Task: estimate the ML-DFT-r2SCAN result for Ag3PtZn4 (space group I4/mmm).
Answer: spectral reflectance R(λ) at 450 nm 50.7 %

Q: What does ML-r2SCAN+rVV10 shifted to the HSE06 gap give for C$_{16}$H$_{11}$BrCl$_2$I$_2$ (space group P$\bar{1}$)?
A: The Abbe number V$_d$ is 17.8.

Q: What does ML-r2SCAN+U give for Pt$_2$PdMnO$_6$ (space group R3) (at T = 300 K)?
A: The C$_V$ per unit volume is 2.81 MJ/(m³ K).

Task: estimate the ML-r2SCAN with spin–orbit coupling result for NdB9H14 (space group P-1).
Answer: valence-band spin-splitting coefficient α 0.0000 eV Å